ML estimates (not first-principles results)

With ML-HSE06, we obtain for Y0.56Si0.38Al0.06O1.69 glass (remark: a learned potential made the glass) an estimated band gap (tail states included) of 5.56 eV.

Calculations on amorphous As62Sc38 oxide with ML-r2SCAN (remark: a learned potential made the glass) yield an estimated band gap (tail states included) of 3.62 eV.

With ML-r2SCAN, we obtain for Si0.9Sr0.1OxNy glass (N/(N+O) = 0.37) (remark: a learned potential made the glass) an estimated band gap (tail states included) of 3.43 eV.

With ML-r2SCAN, we obtain for Si0.86La0.08Y0.06OxNy glass (N/(N+O) = 0.2) (remark: a learned potential made the glass) an estimated band gap (tail states included) of 3.60 eV.

With ML-r2SCAN, we obtain for Si0.7Ta0.3OxNy glass (N/(N+O) = 0.1) (remark: a learned potential made the glass) an estimated band gap (tail states included) of 3.01 eV.

With ML-HSE06, we obtain for Si0.88Al0.12OxNy glass (N/(N+O) = 0.37) (remark: a learned potential made the glass) an estimated band gap (tail states included) of 4.72 eV.

With ML-HSE06, we obtain for Ge4Sb18Se36Si19Te23 glass (remark: a learned potential made the glass) an estimated bandgap without tail states of 1.95 eV.

Calculations on Si0.38Ta0.38Al0.24O2.07 glass with ML-HSE06 (remark: a learned potential made the glass) yield an estimated band gap (tail states included) of 4.90 eV.